At the ML-r²SCAN+U level, CeBa2SbO6 (space group P21/c, no. 14) shows an electron effective mass of 3.9 m₀.

According to ML-r²SCAN+rVV10 with HSE06 band edges, monolayer α-In2Se3 (octahedral In down) on In(101) (remark: this method failed a lab check) has an electron Schottky barrier of -0.55 eV.

According to ML-HSE06 with spin–orbit coupling, the junction between GaP0.625Sb0.375 and Al0.625Ga0.375As0.6875P0.3125 on GaAs(001) (remark: this method failed a lab check) has a VBM of GaP0.625Sb0.375 relative to Al0.625Ga0.375As0.6875P0.3125 of 0.74 eV.

At the ML-r²SCAN with hybrid band edges level, amorphous Ta2O5/InGaAs2 (remark: a learned potential made the glass; this method failed a lab check) shows an electron injection barrier of 2.01 eV.